Approximate values from a learned model for possibly hypothetical materials (not first-principles results).

crystal  symmetry  theory  remark  result
Rh3Se8/InGaAs2(110) metal-semiconductor junction  -  ML-DFT-r2SCAN  -  interface energy E_int 0.47 J/m²
amorphous Sb oxynitride with 39% N  -  ML-r²SCAN with HSE06's shift  a learned potential made the glass; this method failed a lab check  estimated Tauc-plot optical bandgap 2.60 eV
ZnNi3Bi2C2  Pm-3m  ML-DFT-r2SCAN  -  intrinsic resistivity at 300 K 35.5 micro-ohm cm
amorphous Tm2O3 on Si  -  ML-r²SCAN with hybrid band edges  a learned potential made the glass; this method failed a lab check; 4f levels left out  conduction band offset (Tm2O3 relative to Si) 1.60 eV
a-Al26.4Hf14.9O37.6N21.1  -  ML-r²SCAN+rVV10  a learned potential made the glass  Young's modulus 171 GPa
LaPd2Pt9  R-3m  ML-DFT-r2SCAN  -  formation energy per atom -0.38 eV/atom
rhombohedral BaSiF6(11-20) with a cubic MgRh2O4(110) overlayer  -  ML-r²SCAN+rVV10 with HSE06 band edges  -  VBO (MgRh2O4 relative to BaSiF6) 4.58 eV
LiSr2Ca2AlN4  P2_1/m  ML-DFT-r2SCAN  -  r2SCAN electronic dielectric constant 5.32
Si–amorphous Ga0.8Hf0.2O1.6 interface  -  ML-r²SCAN with hybrid band edges  a learned potential made the glass; this method failed a lab check  conduction band offset (Ga0.8Hf0.2O1.6 relative to Si) -0.08 eV
a-Ba43.4La6.5O44.1N6  -  ML-r²SCAN+rVV10  a learned potential made the glass  formation energy -2.56 eV/atom
V2Cr4Al3C3  Cmc21  ML-r²SCAN, quasi-harmonic to first order  -  r2SCAN-calculated average linear thermal expansivity at T = 300 K 7.8 10⁻⁶/K
a-Se-Si-Ga-Sb (15 at.% Si, 11 at.% Ga and 4 at.% Sb, balance Se)  -  ML-r²SCAN+D3  a learned potential made the glass  estimated Eg (without band tails) 1.67 eV